# Machine-learning estimates for real and hypothetical materials

With ML-r2SCAN+rVV10, we obtain for hexagonal MoTe₂(0001) grown on orthorhombic perovskite BaTiO₃(100) (remark: this method failed a lab check) a work of separation of 0.45 J/m².
With ML-r2SCAN+rVV10, we obtain for tetragonal SrO₂(001) grown on cubic CuI(110) (remark: this method failed a lab check) a work of separation of 0.21 J/m².
With ML-r2SCAN+rVV10, we obtain for P4132 Mo3Al2C(100) on R-3 ScCl3(0001) (remark: this method failed a lab check) a work of separation of 0.54 J/m².
With ML-r2SCAN+rVV10, we obtain for hexagonal TaSi₂(101̄0) grown on cubic CaSe(100) (remark: this method failed a lab check) a work of separation of 1.18 J/m².
With ML-r2SCAN+rVV10, we obtain for Pnnm CrB4(001) on I4/mmm CsAuCl3(112) (remark: this method failed a lab check) a work of separation of 1.63 J/m².
With ML-r2SCAN+rVV10, we obtain for tetragonal Ta₂Si(101) grown on cuprite Cu₂O(110) (remark: this method failed a lab check) a work of separation of 3.72 J/m².
With ML-r2SCAN+rVV10, we obtain for hexagonal MoP(101̄0) grown on half-Heusler NbFeSb(110) (remark: this method failed a lab check) a work of separation of 3.15 J/m².
With ML-r2SCAN+rVV10, we obtain for H-phase Ti₂AlN(0001) grown on orthorhombic PbBi₂S₄(001) (remark: this method failed a lab check) a work of separation of 3.62 J/m².
Calculations on rock-salt NiO(100) grown on orthorhombic Au₂O₃(100) with ML-r2SCAN+rVV10 (remark: this method failed a lab check) yield a work of separation of 1.65 J/m².
Calculations on Pnma Co2Si(100) on F-43m BeTe(110) with ML-r2SCAN+rVV10 (remark: this method failed a lab check) yield a work of separation of 2.19 J/m².
Calculations on orthorhombic FeP₂(101) grown on calcium ferrite-type SrIn₂O₄(100) with ML-r2SCAN+rVV10 (remark: this method failed a lab check) yield a work of separation of 2.08 J/m².
With ML-r2SCAN+rVV10, we obtain for C2/c PrNbO4(22-1) on Ibam SiS2(010) (remark: this method failed a lab check) a work of separation of 0.41 J/m².
With ML-r2SCAN+rVV10, we obtain for cubic Fe₃O₄(100) grown on hexagonal MoP(101̄0) (remark: this method failed a lab check) a work of separation of 1.87 J/m².
Calculations on Fm-3m KBr(100) on I4/mmm XeF2(101) with ML-r2SCAN+rVV10 (remark: this method failed a lab check) yield a work of separation of 0.19 J/m².
Calculations on Pm-3n Mo3Ga(111) on Fm-3m Mg2Si(110), fit 2 with ML-r2SCAN+rVV10 (remark: this method failed a lab check) yield a work of separation of 3.00 J/m².
Calculations on body-centered cubic Mo(110) grown on orthorhombic TiGe₂(010) with ML-r2SCAN+rVV10 (remark: this method failed a lab check) yield a work of separation of 3.76 J/m².